Estimates, from a fitted model

Columns: ML-estimated bandgap [eV]; ML-estimated bulk modulus [gigapascals]; ML-estimated modulus of elasticity [GPa]; ML-estimated thermal conductivity [W/m·K]; ML-estimated static dielectric constant ε(0)
GaP0.58Sb0.42: 1.48, 76, 109, 11.8, 13.6
Cs2AgBi0.58Sb0.42Br6: 2.15, 23.1, 23.2, 0.333, 13.5
Cu2Zn0.45Cd0.55SnS4: 1.39, 68, 71, 2.80, 10.9
Cs0.98Na0.02Tl0.9Cl3: 2.48, 17.6, 19.8, 0.472, 10.6
Sr3Si(SbSe4)2: 1.35, 35.1, 43.9, 0.493, 23.4
Na1.8Nb0.2Si2S5: 2.37, 21.7, 29.2, 1.43, 7.5
RbTbSe1.4S0.6: 3.12, 41.4, 62, 1.91, 10.8
KAlMo2O8: 4.13, 32.7, 57, 2.85, 6.6